Estimated by a model fitted to DFT

4H-carborundum [P6₃mc, no. 186], tungsten interstitial migration, 3+ charge state | ML-predicted DFT-r2SCAN | migration barrier: 2.21 eV